Neural-network predictions for real and hypothetical materials (not simulated directly):

With ML-r²SCAN+rVV10, we obtain for Cs4Nb2SeSCl10 [C2, no. 5] a predicted E_g of 2.08 eV.
Calculations on Sr2ZnSi2OS6 [Cc, no. 9] with ML-r²SCAN yield a hole effective mass m_h* of 2.74 m_e.
Calculations on Sr(111) on Pt2Si(100) (ThH2 structure) with ML-r²SCAN+rVV10 (remark: this method failed a lab check) yield a work of interfacial separation per unit area of 2.70 J m-2.
Calculations on Tb2SiNiPt4 [P1, no. 1] with ML-r²SCAN yield a formation energy per atom of -1.07 eV/atom.
With ML-r²SCAN+rVV10, we obtain for Rh(111) on TaN-ended TaN(11−21) (ε-TaN structure) (remark: this method failed a lab check) a work of interfacial separation per unit area of 3.96 J m-2.
With ML-r²SCAN with HSE06's shift, we obtain for a-Al17.3Hf15.8Si3.7O60.1N3.2 (remark: a learned potential made the glass; this method failed a lab check) a predicted Tauc optical gap of 5.20 eV.
Calculations on SiNi(CO3)2 [C2/c, no. 15] with ML-HSE06 yield a predicted E_g of 4.91 eV.
With ML-DD-r²SCANH with spin-orbit coupling, we obtain for Zn3Al2Se6 [C2, no. 5] a predicted E_g of 3.36 eV.